Output of a DFT surrogate for real and hypothetical materials.

an ML model of a dielectric-dependent hybrid + spin-orbit coupling predicts that PbTiO3/La0.5Bi0.5In0.5Lu0.5O3 on LSAT(001) (remark: this method failed a lab check) has a valence-band offset (PbTiO3 minus La0.5Bi0.5In0.5Lu0.5O3) of 0.22 eV. ML-HSE06 with spin-orbit coupling where it matters gives orthorhombic Ca1 F9 K1 Lu1 Tl1 (space group Pmn2_1, No. 31) an effective mass of electrons of 0.91 mₑ. ML-DFT (r2SCAN) predicts that the copper dialuminide–gallium phosphide (100) interface has an interfacial energy γ of 0.81 J/m². ML-DFT (r2SCAN) gives orthorhombic Ga2 N4 Ti1 Zn1(110) surface (space group Cmc2_1, No. 36) an ionization potential of 5.71 eV. ML-r2SCAN+rVV10 predicts that amorphous Al87Sc13 oxynitride with 26% N (remark: a learned potential made the glass) has a Young's modulus of 171 GPa. ML-DFT (r2SCAN) gives amorphous Fe68Co12N14Ge6 (remark: a learned potential made the glass; the modulus is about 15% above a fully relaxed glass's) a Young's modulus of 143 GPa. ML-r2SCAN+rVV10 gives a-Zr0.59Ti0.41O0.938N0.708 (remark: a learned potential made the glass) a gravimetric density of 5.09 g/cc. ML-r2SCAN+rVV10 with HSE06 band edges gives trinickel phosphide (110) deposited on In4Sn3O12(001) (remark: this method failed a lab check) an n-type barrier height of -0.17 eV. ML-DFT (r2SCAN) gives RbSmPdO3 (space group C2/m) a total (electronic + ionic) dielectric constant of 12.4. ML-r2SCAN+rVV10 with HSE06 band edges predicts that Pm-3m Ca3BiN(110) on F-43m GaSb(111)A has a valence-band offset (Ca3BiN minus GaSb) of 0.10 eV. an ML model of the bands' velocities (r2SCAN, with PBEsol's spin-orbit correction) predicts that orthorhombic Ac1 Al2 (space group Cmcm, No. 63) has a plasma energy ħω_p (r2SCAN) of 3.26 eV. an ML model of the study of adsorption in HSE06 (starting from r2SCAN's structures) gives the (111) surface of Cu3As (space group Pm-3m) a H adsorption energy (HSE06) of -0.41 eV. ML-DFT (r2SCAN) gives the BaSn/zirconia interface (remark: a learned potential made the glass; this method failed a lab check) an effective workfunction Φ_eff of 3.54 eV. ML-DFT (r2SCAN) gives orthorhombic La1 P1 Sn1 (space group Pnma, No. 62) a ρ(300 K) of 65 μΩ cm. ML-r2SCAN+rVV10 predicts that the (001) surface of K2PrSbS4 (space group Cm) has a surface formation energy of 0.38 J/m². ML-DFT (r2SCAN) gives amorphous Si64Sr21Y8Sc7 oxide (remark: a learned potential made the glass) a predicted bandgap energy with band tails included of 4.52 eV. ML-r2SCAN+rVV10 gives orthorhombic Cd6 Ir1 K1 Se11 Te1 (space group Cmc2_1, No. 36) a modulus of elasticity in shear of 13.0 GPa. ML-r2SCAN with HSE06 band edges predicts that the PtGa2–gallium nitride (10-10) interface (remark: this method failed a lab check) has an n-type barrier height of 1.23 eV. ML-DFT (r2SCAN) predicts that Fe2Co7Al6 (space group R-3m) has a modulus of elasticity in shear of 119 GPa. ML-HSEsol predicts that TiFeRuSi (space group F-43m) (remark: without LO-TO splitting) has a highest phonon wavenumber at q = 0 (without LO–TO splitting) of 338 cm⁻¹. ML-DFT (r2SCAN) gives orthorhombic Ca4 Cd5 P1 (space group Pmmn, No. 59) a predicted energy band gap of 0.00 eV. ML-r2SCAN+rVV10 with HSE06 band edges gives a missing gold atom in monoclinic Ag1 Au1 Ga1 In1 Te4 (space group Pm, No. 6) (remark: further charges may be stable) a charge-state transition level (-/0) referenced to the VBM of 0.02 eV. ML-r2SCAN+rVV10 predicts that orthorhombic Bi1 In1 Na1 Sn3 (space group Pnma, No. 62) has a modulus of elasticity in shear of 12.7 GPa. ML-DFT (r2SCAN) predicts that SiO2/HfO2 (amorphous, oxide dipole layer with La/Nb = 75/25) (remark: a learned potential made the glass; this method failed a lab check; the HfO2 is largely crystalline) has a Vth change of -0.504 V.